compound & symmetry & case & theory & γ_surf [J/m^2] \\
\hline
(10-11)-oriented hexagonal RuIr2B2 surface & P6_3/mmc & - & ML-r2SCAN & 2.52 \\
(11-26)-oriented rhombohedral NaSr2Pd3C6S6 surface & R3m & - & ML-r2SCAN+rVV10 & 0.66 \\
(10-1)-oriented monoclinic TlAg8V7F48 surface & P2_1/m & - & ML-r2SCAN & 0.19 \\
(10-10)-oriented hexagonal ScHf2N3 surface & P6_3mc & - & ML-r2SCAN & 2.07 \\
(021)-oriented orthorhombic MgBeSnSiN4 surface & Ibam & - & ML-r2SCAN & 1.76 \\
InSn2Se4 & I-42d & (001) surface & ML-r2SCAN+rVV10 & 0.30 \\
Na2SiS3 & C2/m & (11-1) surface & ML-r2SCAN & 0.27 \\
(101)-oriented orthorhombic Sr9W4O21 surface & Pbcn & - & ML-r2SCAN & 0.84 \\